amorphous HfSiO₄ with a largely disordered NiSr overlayer, with 4.5 O/nm² at the interface by ML-DFT (r2SCAN) (remark: a learned potential made the glass; this method failed a lab check) -> effective work function 3.66 eV